At the ML-r2SCAN+rVV10 with HSE06 band edges level, the interface between Ni(001) and Ca-terminated CaZrO3(010) (orthorhombic perovskite structure) shows an electron Schottky barrier of 2.06 eV.
According to ML-r²SCAN, samarium dititanate (space group P21) has a B0 of 169 GPa.
At the ML-r²SCAN level, LiTi2Ir3 (space group P-3m1) shows a B0 of 223 GPa.
At the ML-r2SCAN+rVV10 with HSE06 band edges level, Pnma BaCO3(101) on P3121 GeO2(10-10) shows a barrier height for holes going from BaCO3 to GeO2 of 1.32 eV.
According to ML-r²SCAN, FePd14Au (space group Amm2) has a formation enthalpy of -0.04 eV atom⁻¹.
According to ML-r2SCAN+rVV10, CoRh2InB (space group P4/mmm) has a formation enthalpy of -0.31 eV atom⁻¹.
According to an ML model of the study of adsorption in HSE06+D4 (starting from r2SCAN's structures), the (001) surface of Ti6C2N (space group C2/m) has a H* adsorption energy ΔE_ads (hybrid DFT, HSE06+D4) of -1.67 eV.
According to ML-r2SCAN with HSE06's shift, amorphous As23Ge77 (remark: a learned potential made the glass; this method failed a lab check) has a predicted optical gap E_opt from Tauc extrapolation of 0.47 eV.
At the ML-r2SCAN+rVV10 with HSE06 band edges level, a CaTi2O4(001) contact to NiCl2(0001) (remark: this method failed a lab check) shows an electron Schottky barrier of 1.05 eV.
At the ML-r2SCAN+rVV10 level, Hg and Ba on each other's sites in BaCaHgP2 (space group Cmc21) (charge: 0) shows a formation energy of a pair of neighbouring anti-site defects of 2.59 eV.
At the ML-r²SCAN level, a neutral Sr monovacancy in SrCu2Se2 (space group I41/amd) (in the strontium-rich limit) shows a defect formation energy of 5.47 eV.
At the ML-r2SCAN+rVV10 level, amorphous Si84Y9Mo7 oxynitride with 17% N (remark: a learned potential made the glass) shows a ρ of 2.89 g/cm3.
According to ML-r²SCAN, Hf3As2S (space group P63/mmc) has a resistivity ρ at 300 K of 40.0 uOhm cm.
According to ML-r2SCAN+rVV10 with HSE06 band edges, Pt3Sn(111) on PbF2(111) (fluorite structure) has an electron Schottky barrier of 2.82 eV.
At the ML-r2SCAN+rVV10 level, a SmRh(100)/MgSiAs2(110) junction (remark: this method failed a lab check) shows an ideal work of separation of 2.94 J/m2.
According to ML-HSE06 + spin-orbit coupling, the junction between Si0.6875Ge0.1875Sn0.125 and Al0.875Ga0.125As (substrate: GaAs(001)) (remark: this method failed a lab check) has a barrier height for holes going from Si0.6875Ge0.1875Sn0.125 to Al0.875Ga0.125As of 0.71 eV.
According to ML-HSE, Sc6Ge7Au3I6Br (space group P4/mmm) has a predicted band gap of 0.00 eV.
At the ML-r²SCAN level, SrMgU2O8 (space group C2/m) shows a formation enthalpy of -3.32 eV atom⁻¹.
According to ML-r2SCAN+rVV10, GeSe monolayer/Ru(0001) has an unrelaxed W_sep of 2.51 J/m2.
At the ML-r2SCAN+rVV10 level, glassy Te-In-Al (24 at.% In and 8 at.% Al, balance Te) (remark: a learned potential made the glass) shows a formation energy relative to the pure elements of -0.24 eV atom⁻¹.
At the ML-r²SCAN level, amorphous SiO2/HfO2 with an oxide layer of 75% Sr and 25% Tm (remark: a learned potential made the glass; this method failed a lab check; the HfO2 is largely crystalline) shows a change in threshold voltage of -0.974 V.
At the ML-r2SCAN+rVV10 with HSE06 band edges level, substitutional Nb on the Zr site in Na2Y2ZrSe6 (space group C2/m) (remark: further charges may be stable) shows a (0/1+) CTL above the VBM of 1.17 eV.
According to ML-r2SCAN+rVV10 with HSE06 band edges, a HfB12(111) contact to cubic CdS(110), lattice match 2 (remark: this method failed a lab check) has an electron Schottky barrier of -0.07 eV.
According to ML-DD-RSH-CAM, Ni on Mo's site in Pb6MoO6(BO3)2 (space group Cmcm) (remark: further charges may be stable) has an acceptor ionization energy (1-/0) of 1.07 eV.
According to ML-HSE06 + spin-orbit coupling, In0.1875Ga0.8125As0.375Sb0.625/In0.0625Al0.25Ga0.6875Sb on InAs(001) (remark: this method failed a lab check) has a barrier height for electrons going from In0.1875Ga0.8125As0.375Sb0.625 to In0.0625Al0.25Ga0.6875Sb of 0.62 eV.
According to ML-r²SCAN, BaRu2Ge2B (space group P4/mmm) has a B0 of 105 GPa.
At the ML-r2SCAN+U and HSE06 level, Cu2CoTeO6 (space group Ibca) shows a clamped-ion dielectric permittivity ε(∞) of 4.60.
According to ML-r2SCAN on a learned potential's paths, O vacancy diffusion in LaMg3Zn11Bi3O20 (space group P3) (ion charge: -2, path: the easiest) has a migration energy of 0.95 eV.
At the ML-HSE level, barium molybdate(VI) (space group Cmmm) shows a clamped-ion dielectric permittivity ε(∞) of 3.65.
At the ML-r2SCAN+rVV10 level, KAl4O2N3 (space group P-4m2) shows a hole mass of 1.71 m_e.
According to ML-r²SCAN, GeBi4As3 (space group R3m) has a formation enthalpy of 0.05 eV atom⁻¹.
According to ML-r2SCAN with HSE06 band edges, substitutional I on the Te site in iron ditelluride (space group Pnnm) (remark: further charges may be stable) has a (0/1+) CTL above the VBM of 0.63 eV.